We used a machine-learned model to estimate what the named method would give for every value below; these are not calculations or measurements. Some random noise has been added.

The ML-predicted r2SCAN result for the dopant segregation energy (best interface site relative to the semiconductor interior, negative if the interface is preferred) of the LaC2/Si(001) interface with Al substituting for Si (remark: an idealized interface) is -1.0 eV.
For an interstitial Cu atom next to substitutional F in C (Fd-3m), the pair dissociation energy (energy needed to split the neutral pair into isolated neutral defects) expected from ML-predicted HSE06 is 7.36 eV.
For one Na atom in an interstitial position as a nearest neighbour of substitutional Ti in Si (remark: all defects neutral), the defect-defect binding energy expected from ML-predicted HSE06 is about 1.2 eV.
ML-predicted HSE06 puts the full dissociation energy (cost of separating the cluster into a vacancy and individual dopants, all neutral) for a cluster of two Se and one In substituted next to a vacancy in Si (Fd-3m) at about 6.9 eV.
We report the ML-predicted HSE06 defect-defect binding energy for Li on the In sublattice adjacent to the Ca_In substitutional defect in InP (F-43m) (remark: all defects neutral) as 0.20 eV.
If ML-predicted HSE06 is used for the Hf interstitial trapped by a cluster of one C substituted next to a vacancy in Si, the resulting interstitial binding energy (relative to the existing neutral cluster and a distant neutral interstitial, positive if bound) is 4.8 eV.
If you need the neutral complex binding energy for the Fe-on-Zr substitution immediately neighbouring the Zr vacancy in ZrSiO4 (I41/amd), ML-predicted HSE06 gives 0.9 eV.
At the ML-predicted HSE06 level, the defect-defect binding energy for the 1NN complex of the B interstitial with Pd occupying one Ti site in SrTiO3 (remark: all defects neutral) is about 4.3 eV.
For the complex binding energy (sum of the two neutral formation energies minus that of the neutral pair) for the nearest-neighbour configuration of Ru on the Si sublattice and Mg substituting for Si in 4H-SiC, the ML-predicted HSE06 value is 0.8 eV.
For the ZrSi2 (C49)/Ge(001) heterointerface hosting an interstitial vanadium atom (remark: an idealized interface), the dopant segregation energy at the ML-predicted r2SCAN level of theory is -2.7 eV.
In ML-predicted r2SCAN, the relaxed film-substrate work of separation associated with Ru(0001) deposited over 7.9e14 S atoms per square centimetre on B-type pentoxide-type Nb2O5(111) (remark: not checked against measurements) is 0.2 J/m².
